Values estimated by a neural network for real and hypothetical materials:

When the BaTiO₃/SrₓCa₁₋ₓHfO₃ (x = 0.5) interface on PbZr₀.₇₅Ti₀.₂₅O₃(001) is calculated with an ML model of a dielectric-dependent hybrid+SOC (remark: this method failed a lab check), the valence-band offset (first layer minus the second layer) is 0.9 eV.
When the NaSbO₃/LaₓBi₁₋ₓInO₃ (x = 0.5) interface on KNbO₃(001) is calculated with an ML model of a dielectric-dependent hybrid+SOC (remark: this method failed a lab check), the valence-band offset (first layer minus the second layer) is -1.3 eV.